Predictions of a model fitted to DFT for possibly hypothetical materials

[ML-r2SCAN+rVV10] KSrPO4 in Pnma, (210) surface: IP = 5.84 eV
[ML-DFT-HSE06] tristrontium uranate in C2, no. 5: high-frequency dielectric constant = 3.37
[ML-HSE06 with spin–orbit coupling] In0.625Al0.1875Ga0.1875As–Al0.1875Ga0.8125As0.75Sb0.25 heterointerface, (001) orientation, at the in-plane lattice constant of GaAs (remark: this method failed a lab check): ΔEc (Al0.1875Ga0.8125As0.75Sb0.25 relative to In0.625Al0.1875Ga0.1875As) = 0.47 eV
[ML-r2SCAN+U] ZrWO5 in Cm, no. 8, for T = 300 K: monoisotopic lattice thermal conductivity = 2.96 W/m·K
[ML-DFT-r2SCAN] (010) Ag2HgGeSe2Te2 surface in Pmn21, no. 31: specific surface energy = 0.14 J m⁻²
[ML-DFT-r2SCAN] Hf2Ni4ZnIn in P-3m1, no. 164: shear modulus = 60 GPa
[ML-HSE06 with spin–orbit coupling] InGaAs (In fraction 0.125)–In0.4375Al0.3125Ga0.25P heterointerface, (110) orientation, at the in-plane lattice constant of Ge (remark: this method failed a lab check): ΔEv (In0.125Ga0.875As relative to In0.4375Al0.3125Ga0.25P) = 0.74 eV
[ML-r2SCAN with HSE06's shift] amorphous Ge16Se62S22 (remark: a learned potential made the glass; this method failed a lab check): predicted E_Tauc = 1.83 eV